Formula & Space group & Method & Largest principal plasma frequency [eV] \\
\hline
intermetallic LaZr$_2$Zn & P4mm, No. 99 & ML-r2SCAN meta-GGA & 3.93 \\